Formula & Method & Interface energy [J/m²] \\
\hline
interface between TaB$_{2}$ and β-Ga$_{2}$O$_{3}$ (010) & ML-r2SCAN & 1.56 \\
RuAl on InP(001) & ML-r2SCAN & 0.67 \\